Estimates for ideal, clean interfaces

monoclinic Ga₂O₃(100) covered by Sr₂Ta₂O₇(010) by ML-r2SCAN+rVV10 → work of interfacial separation 0.85 J/m2
BiSe₂(100) covered by MnPt(001) by ML-r2SCAN+rVV10 (remark: this method failed a lab check: work of separation) → work of interfacial separation 2.28 J/m2
Ba₃TiS₅(001) covered by Y₂C₃(100) by ML-r2SCAN+rVV10 (remark: this method failed a lab check: work of separation) → work of interfacial separation 1.53 J/m2
Pm-3n V3Ge(110) on Pnma LaLuO3(100) by ML-r2SCAN+rVV10 (remark: this method failed a lab check: work of separation) → work of interfacial separation 2.23 J/m2
Mo(110) covered by Pt₂Ge₃(001) by ML-r2SCAN+rVV10 → work of interfacial separation 3.66 J/m2
Pb(100) covered by PdTe(101̄0) by ML-r2SCAN+rVV10 → work of interfacial separation 0.94 J/m2
ZrH₂(101) covered by V₃S(101) by ML-r2SCAN+rVV10 → work of interfacial separation 2.61 J/m2
C2/m NbAs2(001) on Fddd TiGe2(001) by ML-r2SCAN+rVV10 → work of interfacial separation 2.84 J/m2
Im-3m Mo(110) on P6/mmm ThNi2(10-11) by ML-r2SCAN+rVV10 → work of interfacial separation 3.95 J/m2
wurtzite CuI(101̄0) covered by A15 W(111) by ML-r2SCAN+rVV10 (remark: this method failed a lab check: work of separation) → work of interfacial separation 2.2 J/m2
cubic CdS(111)A covered by CsO(010) by ML-r2SCAN+rVV10 → work of interfacial separation 0.68 J/m2
KMgH₃(110) covered by Hf₂S(101̄0) by ML-r2SCAN+rVV10 (remark: this method failed a lab check: work of separation) → work of interfacial separation 1.38 J/m2
Ru(101̄0) covered by NbSi₂(0001) by ML-r2SCAN+rVV10 → work of interfacial separation 5.49 J/m2
ZrMo₂(111) covered by LaNi₂(111) by ML-r2SCAN+rVV10 → work of interfacial separation 4.16 J/m2
SrSe(100) covered by Mo₂GaC(0001) by ML-r2SCAN+rVV10 (remark: this method failed a lab check: work of separation) → work of interfacial separation 1.56 J/m2
AgAuF₄(100) covered by HoS(100) by ML-r2SCAN+rVV10 (remark: this method failed a lab check: work of separation) → work of interfacial separation 3.58 J/m2
Ag₃Sn(100) covered by TiGe₂(010) by ML-r2SCAN+rVV10 → work of interfacial separation 1.8 J/m2
Bi(0001) on Na2O(110) (antifluorite structure) by ML-r2SCAN+rVV10 (remark: this method failed a lab check: a work of adhesion's change between two substrates) → work of separation (WoS) 0.5 J/m2
AgInSe₂(103) covered by Hf(0001) by ML-r2SCAN+rVV10 (remark: this method failed a lab check: work of separation) → work of interfacial separation 2.72 J/m2
AlP(100) covered by CaCN₂(011̄2) by ML-r2SCAN+rVV10 → work of interfacial separation 1.07 J/m2
RuAs₂(101) covered by NbRuSb(100) by ML-r2SCAN+rVV10 → work of interfacial separation 2.8 J/m2
Zr₅Al₃C(101̄0) covered by Ni₂Si(101) by ML-r2SCAN+rVV10 → work of interfacial separation 3.77 J/m2
Pmmn TaNi3(010) on Cmcm CaTi2O4(010) by ML-r2SCAN+rVV10 → work of interfacial separation 2.94 J/m2
PbS(110) covered by PbTe(100) by ML-r2SCAN+rVV10 → work of interfacial separation 0.47 J/m2